1. monoclinic Ag$_{2}$As$_{2}$Se$_{5}$ (C2/m, no. 12): ML-r2SCAN+rVV10 formation energy 0.0 eV per atom